Within ML-DFT (r2SCAN), orthorhombic Ta₃Bi₅ (2 0 1) (space group Pmma, orthorhombic) is found to have a WF of 4.19 eV.
The (11-1) surface of SrCu2In2 (space group C2/m) was studied in ML-DFT (r2SCAN), where its WF equals 3.20 eV.